Surrogate-model predictions

Task: estimate the ML-predicted HSE06 result for a missing oxygen atom paired with an extra, interstitial potassium atom in low quartz (SiO2).
Answer: binding energy (positive if they attract) (v_O(0) + K_i(-1) → v_O–K_i(-1)) 0.87 eV

Q: What does ML-predicted HSE06 give for Be on Si's site next to vanadium (V, which isn't a vacancy) on Si's site in 4H-SiC (space group P63mc)?
A: The association energy for neutral defects (energy cost of separating the pair) is 1.45 eV.